# Predictions of a model fitted to DFT for known or invented materials (not first-principles results)

Mg2P2Se6 (space group R-3, no. 148), Br_Se defect by ML-DD-RSH-CAM (remark: further charges may be stable) → acceptor ionization energy (0/−) 1.82 eV
Ca8Cu17O27Zn2 (space group P-1, no. 2), calculated at 300 K by ML-DFT (r2SCAN) → isotopically pure lattice thermal conductivity 3.9 W/m-K
Co9Ge26Hf2 (space group P-3m1, no. 164), (0001) facet by an ML model of the study of adsorption in HSE06 (starting from r2SCAN's structures) → sulfur adsorption energy calculated with the HSE06 hybrid functional -0.19 eV
fcc Pb (111) grown on rock-salt TbTe (100) by ML-r2SCAN+rVV10 (remark: this method failed a lab check) → ideal work of separation 0.88 J/m²
HfRb2Te3 (space group P21/m, no. 11), (001) facet, from the bulk band edges by ML-r2SCAN+rVV10 → E_vac − E_VBM 3.21 eV
silicon tantalum oxynitride glass (Ta/(Si+Ta) = 0.42, N/(N+O) = 0.05) by an ML model of a learned potential → volumetric mass density 4.25 g/cc
Pnma Sr3SiO(010) on P21/c Ca3WO6(001), fit 3 by ML-r2SCAN+rVV10 with HSE06 band edges → valence band discontinuity ΔE_v (positive if higher in Sr3SiO) 4.38 eV
Cl4SnZn (space group R-3m, no. 166) by ML-r2SCAN+U+rVV10 → effective mass (holes) 2.08 m₀